Estimated by a model fitted to DFT

With ML-predicted HSE06, we obtain for the 1NN complex of a vacancy on the Al sublattice with the Fe_Al substitutional defect in α-Al2O3 (remark: shallow levels aren't counted) a location of ε(0/-1) above the valence band edge of 1.28 eV.